Output of a DFT surrogate for known or invented materials (not first-principles results)

spinel Y₂MgTe₄, (110) surface plane
functional: ML-r2SCAN+rVV10
surface energy per unit area: 0.68 J/m²